Estimates, from a fitted model

Table. ML-estimated linear thermal expansion coefficient [ppm/°C].
CsNa7P4S14 (P-1) | 27.3
KS2 | 33.3
Hf0.02Ti3.98NbC4.7 | 8.0
AlSe | 10.2
Hf4CS3 | 8.4
NbCoN | 8.3
AlPO9N3 | 21.8
MoNiSn (F-43m) | 9.4
Nb1.44Ta1.56Ge (Pm-3n, No. 223) | 6.9
Rb2Na3LuW2O10 | 19.5
HfCrC2 | 8.6